A fitted model's guesses for materials that may not exist (not first-principles results)

[ML-HSE06 with spin-orbit coupling where it matters, averaged at 300 K, over all directions] Zn2SiS4 [C2]: ⟨mh*⟩ (HSE06) = 1.03 mₑ